# Values estimated by a neural network (not simulated directly)

Task: estimate the ML-HSE06 hybrid DFT result for melt-quenched amorphous Al0.4La0.33Si0.16Ta0.11O1.69 (remark: a learned potential made the glass).
Answer: predicted electronic band gap taking tail states into account 5.45 eV

Q: What does ML-HSE06 hybrid DFT give for amorphous Si74La19Ta7 oxynitride with 30% N (remark: a learned potential made the glass)?
A: The predicted electronic band gap taking tail states into account is 4.13 eV.

Q: What does ML-r²SCAN+D3 give for melt-quenched amorphous S61Se18Si21 (remark: a learned potential made the glass)?
A: The predicted bandgap energy with band tails omitted is 2.48 eV.

Q: What does ML-HSE06 hybrid DFT give for amorphous S23Sb30Se47 (remark: a learned potential made the glass)?
A: The predicted bandgap energy with band tails omitted is 1.79 eV.

Task: estimate the ML-r2SCAN meta-GGA result for amorphous Si82Mg18 oxynitride with 5% N (remark: a learned potential made the glass).
Answer: predicted electronic band gap taking tail states into account 4.12 eV

Task: estimate the ML-r2SCAN meta-GGA result for amorphous Sb79Ta21 oxide (remark: a learned potential made the glass).
Answer: predicted electronic band gap taking tail states into account 2.65 eV

Task: estimate the ML-HSE06 hybrid DFT result for melt-quenched amorphous YSiScOxNy (Y:Si:Sc = 55:36:9, O:N = 73:27) (remark: a learned potential made the glass).
Answer: predicted electronic band gap taking tail states into account 4.21 eV

Task: estimate the ML-r2SCAN meta-GGA result for melt-quenched amorphous TiLaOxNy (Ti:La = 61:39, O:N = 92:8) (remark: a learned potential made the glass).
Answer: predicted electronic band gap taking tail states into account 2.89 eV

Q: What does ML-r2SCAN meta-GGA give for melt-quenched amorphous GeScMgOxNy (Ge:Sc:Mg = 63:20:17, O:N = 70:30) (remark: a learned potential made the glass)?
A: The predicted electronic band gap taking tail states into account is 2.88 eV.

Task: estimate the ML-r²SCAN+D3 result for melt-quenched amorphous As48Ge21S8Se23 (remark: a learned potential made the glass).
Answer: predicted bandgap energy with band tails omitted 1.41 eV

Task: estimate the ML-r2SCAN meta-GGA result for amorphous Si42Y31Sc21Ti6 oxynitride with 25% N (remark: a learned potential made the glass).
Answer: predicted electronic band gap taking tail states into account 2.82 eV

Task: estimate the ML-r²SCAN+D3 result for amorphous Ge20As14Sb56S10 (remark: a learned potential made the glass).
Answer: predicted bandgap energy with band tails omitted 1.05 eV